The (100) surface plane of CdGaAlS₄ [I4̄] was studied in ML-r²SCAN+rVV10, where its E_surf equals 0.7 J/m^2.

The (001) surface of Ca13Al14 [C2/m] was studied in ML-r²SCAN+rVV10, where its E_surf equals 0.8 J/m^2.

The (010) surface plane of Tl₃VO₄ (thallium(I) orthovanadate) [Imm2] was studied in ML-r²SCAN+rVV10, where its E_surf equals 0.4 J/m^2.

Within ML-r2SCAN, the (001) surface plane of BaP₂O₆ (barium metaphosphate) [C2/c] is found to have an E_surf of 0.5 J/m^2.